ML estimates for known or invented materials (not simulated directly)

MgP2 (Pna21), (110) surface by ML-r²SCAN → predicted band gap at the surface 1.2 eV
MgIrPtIn (F-43m) by ML-r²SCAN → unscreened free-electron (Drude) plasma energy 5.6 eV
Pt4Cu3Sb (I4/mmm) by ML-r²SCAN → atomisation energy per atom 4.9 eV per atom
In4SnTe4 (Pa-3) by ML-r²SCAN → clamped-ion polarisability 61 Å³ per formula unit